# Output of a DFT surrogate for real and hypothetical materials

formula  symmetry  case  method  surface energy per unit area [J/m²]
NAl7Si16O40(O2)4  #1  (001)-oriented surface  ML-r²SCAN+rVV10  0.17
Si16InC14N  #1  (010)-oriented surface  ML-r²SCAN  2.45
YAl3S6  #163  (3-1-21)-oriented surface  ML-r²SCAN+rVV10  0.50
Bi2Mg6O9  #147  (11-20)-oriented surface  ML-r²SCAN  0.82
GeOs4Se7  #146  (01-12)-oriented surface  ML-r²SCAN  1.02
ruthenium monosilicide  #198  (210)-oriented surface  ML-GGA-PBEsol  2.56
CuAuZn2  #139  (114)-oriented surface  ML-r²SCAN  1.13
Fe4Al3  R-3m  (11-23) surface  ML-r²SCAN  1.98